Surrogate-model predictions

At the ML-predicted HSE06 level, the 1NN complex of a single Lu atom replacing Hf with a vacant Hf site in monoclinic HfO2 shows a binding energy of the 0 complex of 0.6 eV.
According to ML-HSE06, a single Cr interstitial and one Si atom in place of a host Ga atom side by side in InGaZnO4 (P2/m) (an ordered alloy) has a binding energy (positive if they attract) (Fermi level at the valence band's top) of -1.14 eV.
According to ML-HSE06, a complex of Ag replacing a Si atom and substitutional Sr on the Si sublattice in β-Si3N4 (P63/m) has a binding energy of the pair in charge state -3 of 0.16 eV.
At the ML-predicted HSE06 level, a V_Se vacancy beside a Be_Zn substitution in zinc-blende ZnSe (F-43m) shows a binding energy, neutral complex from neutral partners of 0.1 eV.